compound	space group	theory	remark	highest phonon wavenumber at q = 0 (without LO–TO splitting) [cm⁻¹]
BaKTe4	P4/nbm, no. 125	ML-r2SCAN+rVV10	without LO-TO splitting	175
La2CoCrS6	P21/c, no. 14	ML-r2SCAN+U	without LO-TO splitting	361
Sc3Sn	Pm-3n, no. 223	ML-r²SCAN	without LO-TO splitting	238
LaBi3O6	P2/c, no. 13	ML-r2SCAN+rVV10	without LO-TO splitting	604
Ti2Zn3Ni2Sn3O15	Ima2, no. 46	ML-r²SCAN	without LO-TO splitting	738
silver gallate (AgGaO2)	I-42d, no. 122	ML-r²SCAN	without LO-TO splitting	722
AgAsS2	Pnma, no. 62	ML-r2SCAN+rVV10	without LO-TO splitting	389
KNb3O5F6	P6322, no. 182	ML-r²SCAN	without LO-TO splitting	950
HfC2O5	P1, no. 1	ML-r²SCAN	without LO-TO splitting	1768
Sr10(AsO4)6S	P-3	ML-r²SCAN	without LO-TO splitting	891
EuY2Ni12O24	R-3m, no. 166	ML-r2SCAN+U	without LO-TO splitting	692
AsPO4	Pnma, no. 62	ML-r2SCAN+rVV10	without LO-TO splitting	1252